formula; space group; system; theory; remark; result
Ga2AsTe; #164; Co in an interstitial position (Co_{i}); an ML model of the study of a defect (r2SCAN, against HSE06's band edges); further charges may be stable; defect's formation energy in mid-gap, under the growth that favours it 1.77 eV
Zn2InSbN4; #31; -; ML-r²SCAN; -; shear modulus 67 GPa
HfO2–Al2O3–ZrO2 glass (55.5 mol% HfO2, 15.6 mol% Al2O3, 28.9 mol% ZrO2); -; -; ML-r2SCAN+rVV10; a learned potential made the glass; Young's modulus 149 GPa
Mg3Co4B2; #65; -; ML-r²SCAN; -; bulk modulus 118 GPa
amorphous Si61Sr35Ta4 oxide; -; -; an ML model of a learned potential; -; density 3.38 g/cm³
NiSnTeO6; #149; -; ML-G0W0 with spin-orbit coupling; -; estimated band gap 3.01 eV
monolayer Sb2Te3 on ZrSiTe; -; -; ML-r2SCAN+rVV10; -; unrelaxed work of separation 0.28 J/m²
Mg5Ga6TeSe9S6; P31m; -; ML-HSE06+D3; -; estimated band gap 0.87 eV
tetragonal ZrAl3(001) covered by hexagonal WC(10-10); -; -; ML-r2SCAN+rVV10; this method failed a lab check; work of separation 4.43 J/m²
CrSe3; #1; -; ML-r²SCAN; -; shear modulus 12.6 GPa
Nb2Al12GaPd6; #47; -; ML-r²SCAN; -; bulk modulus 141 GPa
K(110) on ZrC(110) (rock salt structure); -; -; ML-r2SCAN+rVV10; this method failed a lab check; work of separation 1.16 J/m²